Surrogate-model predictions for real and hypothetical materials

ML-r2SCAN with hybrid band edges run on amorphous Si0.7In0.3O1.85 on SiGe3 (remark: a learned potential made the glass; this method failed a lab check) finished: electron injection barrier = 1.5 eV